# Learned estimates of DFT results for possibly hypothetical materials

ML-r2SCAN+rVV10 gives rhombohedral Na3PbCl6 in R-3 an effective hole mass of 8.9 m_0. ML-DFT-r2SCAN gives triclinic Sc7HfO4 in P1 a room-temperature resistivity of 110 μΩ cm. ML-r2SCAN+rVV10 with HSE06 band edges predicts that TiAl(101) on a rutile-type SnO2(110) substrate has an n-type Schottky barrier of -0.51 eV. ML-r2SCAN+rVV10 gives P42/mnm CoGa3(100) on R-3m RbTmO2(0001), fit 4 (remark: this method failed a lab check) a W_sep of 0.45 J/m². ML-r2SCAN+rVV10 gives the (114) surface of LuUSi2B in I-4m2 a work function Φ of 3.63 eV. ML-DFT-r2SCAN gives the (10-11) facet of hexagonal AlTaN2 in P63/mmc a surface energy per unit area of 2.81 J/m². ML-DFT-r2SCAN predicts that an isolated Al impurity in cubic Ir in Fm-3m has an enthalpy of solution from the pure element of -1.69 eV. ML-HSE06 with spin–orbit coupling predicts that the In0.25Ga0.75N/In0.1875Ga0.8125N interface (substrate: GaN(0001)) (remark: this method failed a lab check) has a valence band offset (In0.25Ga0.75N relative to In0.1875Ga0.8125N) of 0.07 eV. ML-r2SCAN+rVV10 predicts that the (01-1) facet of triclinic C6H18N4O7S2 in P-1 has an IP of 6.29 eV. ML-r2SCAN+rVV10 gives monoclinic BiHg4Se2Cl5 in P21/c an effective hole mass of 1.67 m_0. ML-r2SCAN+rVV10 with HSE06 band edges predicts that an As-on-In antisite in tetragonal In3AlAs4 in I-42m (Δμ at the growth limit of lowest defect ΔH_f) (remark: further charges may be stable) has a formation energy (E_F = E_g/2) of 1.25 eV. an ML model of a learned potential gives melt-quenched amorphous Si0.83Sc0.17O1.641N0.182 a density of 2.49 g/cm³. an ML model of the study of adsorption in HSE06 (starting from r2SCAN's structures) gives the (001) facet of triclinic Mo3Se2S2 in P1 a hybrid-DFT (HSE06) adsorption energy for *H of -0.03 eV. ML-DFT-HSE06 gives NaTaMo3O12 in R-3c a predicted bandgap energy of 4.36 eV. ML-r2SCAN+rVV10 predicts that tetragonal Fe4Sn4Te12Ir3Pt in P4mm has a bulk elastic modulus of 73 GPa. ML-r2SCAN with HSE06 band edges predicts that ScB12 on GaN(0001) (remark: this method failed a lab check) has an n-type Schottky barrier of 1.28 eV.